All results below come from a machine-learned surrogate that estimates what the named method would give; none is a calculation or measurement. Some random noise has been added.

Entry for a complex of interstitial Nb and P on the F sublattice at nearest-neighbour separation in CaF2 (remark: all defects neutral): ML-HSE06 pair binding energy = 6.3 eV.
The entry for the 1NN complex of Ta substituting for B with an extra Cl atom between lattice sites in bulk hexagonal BN records the ML-HSE06 neutral binding energy (referenced to the two isolated neutral defects, positive if pairing is favoured) as about 4.7 eV.
In the ML-r2SCAN description of the TaCr2/Si(111) interface with one H atom in an interstitial position (remark: an idealized interface), the bulk-to-interface segregation energy is about -0.87 eV.
For Ru(0001) in contact with HfO2(001) (baddeleyite structure) across an interface containing B at a coverage of 0.15 ML (remark: this method failed a lab check: a work of adhesion's change between two substrates), the interfacial work of separation (both surfaces relaxed, impurity retained by the one that binds it more strongly) expected from ML-r2SCAN+rVV10 is 2.1 J/m2.
Q: What is the ML-HSE06 pairing energy (isolated neutral defects minus neutral pair, positive if bound) for the 1NN complex of the Si_Te substitutional defect with a single Ag interstitial in ZnTe (F-43m)? A: 2.0 eV.
The table lists the ML-HSE06 defect-pair binding energy (all species neutral, positive for attraction) for 4H-SiC with the Ti_i defect sitting right next to an extra Sc atom between lattice sites as 1.81 eV.
The ML-HSE06 prediction for the binding energy of the added interstitial of Ge containing one Nb atom in an interstitial position attached to the vacancy-dopant cluster Se3V (remark: all defects neutral) is about 1.78 eV.
Applied to the Sn(100)/TaN(001) (rock salt structure) boundary decorated with F at a dose of 7.3e14 cm^-2 (remark: not checked against measurements), ML-r2SCAN gives the relaxed work of separation (impurity left on the energetically preferred surface) as 0.1 J/m2.
With exchange and correlation described by ML-r2SCAN, the interface segregation energy (lowest-energy interface site minus semiconductor bulk site) for the Al-on-Si substitution at the ScP/Si(001) interface (remark: an idealized interface) is about -1.47 eV.
With exchange and correlation described by ML-HSE06, the binding energy (separated minus paired, all defects neutral) for the nearest-neighbour configuration of the N_O substitutional defect and an extra vanadium atom between lattice sites in rhombohedral LaAlO3 is 4.27 eV.
Our ML-HSE06 estimate of the complex binding energy (sum of the two neutral formation energies minus that of the neutral pair) for the Co-on-In substitution and C at a site normally held by As in adjacent positions in the In0.5Ga0.5As, with In and Ga in alternate (001) planes (the real alloy is mostly random) lattice is -0.5 eV.
The table lists the ML-r2SCAN relaxed work of separation (impurity left on the energetically preferred surface) for the RuAl(110)/rock salt-type VC(001) junction incorporating 2.6e14 F atoms per square centimetre (remark: not checked against measurements) as 1.5 J/m2.
ML-r2SCAN+rVV10 | the Cu(001)/TiN(001) (rock salt structure) boundary decorated with 0.15 ML of B (remark: this method has passed no lab check, and failed one on pairs that react) | relaxed separation work | about 2.6 J/m2
For a system consisting of an interface between Ni3Si and SiGe(001) containing an interstitial Ru atom (remark: an idealized interface), the ML-r2SCAN interface segregation energy (lowest-energy interface site minus semiconductor bulk site) is about -2.36 eV.
The binding energy obtained with ML-HSE06 for the Mo interstitial trapped at the Cu monovacancy in cuprite Cu2O (remark: all defects neutral) is 2.65 eV.
The ML-r2SCAN value of the segregation energy per atom (most stable interface position minus a position inside the semiconductor) for substitutional Bi located at the Si(001)/NbAl3 boundary (remark: an idealized interface) is -0.60 eV.
For a monovacancy with one N and two Ga substituted in its first shell in Ge, the ML-HSE06 cluster binding energy (isolated neutral vacancy and dopants minus the neutral cluster) is about 2.58 eV.
